Machine-learning estimates, not calculations

ML-r²SCAN+rVV10 predicts that a cubic Y2Ti2O7(110)/cubic SrCl2(110) junction has a work of interfacial separation of 0.7 J m⁻². ML-r²SCAN+rVV10 gives a trigonal Co2AlSi2(0001)/cubic YSe(100) junction a work of interfacial separation of 2.1 J m⁻². ML-r²SCAN+rVV10 predicts that a Fe(110) coating on TiSi(210) (remark: this method has passed no lab check, and failed one on pairs that react) has a work of separation (WoS) of 4.1 J m⁻². ML-r²SCAN+rVV10 predicts that Cmcm MgTi2O5(110) on Pnna GeAsSe(001) has a work of interfacial separation of 0.4 J m⁻². ML-r²SCAN+rVV10 gives a W(100) [Pm-3n]/cubic TiTc(100) junction a work of interfacial separation of 6.1 J m⁻². ML-r²SCAN+rVV10 gives a tetragonal PtS(112)/rhombohedral RbTbSe2(11-20) junction a work of interfacial separation of 1 J m⁻². ML-r²SCAN+rVV10 predicts that a cubic TbMg(100)/trigonal Mg3Sb2(0001) junction (remark: this method failed a lab check: work of separation) has a work of interfacial separation of 1.8 J m⁻². ML-r²SCAN+rVV10 predicts that an orthorhombic Pd7Se4(110)/hexagonal Mo2GaC(0001) junction has a work of interfacial separation of 3.8 J m⁻². ML-r²SCAN+rVV10 predicts that an InSe(0001) [P-6m2]/hexagonal InN(0001)A junction has a work of interfacial separation of 0.7 J m⁻². ML-r²SCAN+rVV10 gives a cubic TmTl(100)/cubic MgO(100) junction (remark: this method failed a lab check: work of separation) a work of interfacial separation of 0.8 J m⁻². ML-r²SCAN+rVV10 gives Immm Nb3B4(001) on I4/mmm TiGa3(112) a work of interfacial separation of 3.7 J m⁻². ML-r²SCAN+rVV10 predicts that a tetragonal Ti5Si4(001)/cubic FeRh(100) junction has a work of interfacial separation of 4.3 J m⁻². ML-r²SCAN+rVV10 gives an orthorhombic ZrGe2(001)/monoclinic TaSb2(20-1) junction a work of interfacial separation of 1.7 J m⁻². ML-r²SCAN+rVV10 gives C2/m Nb6C5(11-1) on Pm-3m TiRu(100) a work of interfacial separation of 4.5 J m⁻². ML-r²SCAN+rVV10 predicts that Pnma TiSi(001) on Pm-3m TbHg(110) has a work of interfacial separation of 2.3 J m⁻². ML-r²SCAN+rVV10 predicts that a cubic LaN(100)/rhombohedral Bi2Te2Se(0001) junction has a work of interfacial separation of 0.6 J m⁻². ML-r²SCAN+rVV10 gives Fm-3m PtSn2(111) on F-43m GaP(100) (remark: this method failed a lab check: work of separation) a work of interfacial separation of 1.2 J m⁻². ML-r²SCAN+rVV10 predicts that a hexagonal SrCuAs(10-10)/cubic ZnGa2O4(100) junction has a work of interfacial separation of 1.8 J m⁻². ML-r²SCAN+rVV10 gives P-31c Ti3O(10-10) on Cmc21 Al4CO4(110) (remark: this method failed a lab check: work of separation) a work of interfacial separation of 2.3 J m⁻². ML-r²SCAN+rVV10 predicts that a RuAl(110) coating on Ta3N5(011) (remark: this method failed its lab check) has a work of separation (WoS) of 2 J m⁻². ML-r²SCAN+rVV10 predicts that a hexagonal TaGe2(10-11)/hexagonal LiPd(10-11) junction has a work of interfacial separation of 2.8 J m⁻². ML-r²SCAN+rVV10 predicts that Pm-3m SrHg(111) on Pm-3n Mo3Ga(110) has a work of interfacial separation of 2.5 J m⁻². ML-r²SCAN+rVV10 gives a cubic TbZn(110)/cubic BeSe(110) junction (remark: this method failed a lab check: work of separation) a work of interfacial separation of 1.4 J m⁻². ML-r²SCAN+rVV10 predicts that Fm-3m NbC(100) on Pm-3m Ti3AlN(100) has a work of interfacial separation of 2.8 J m⁻².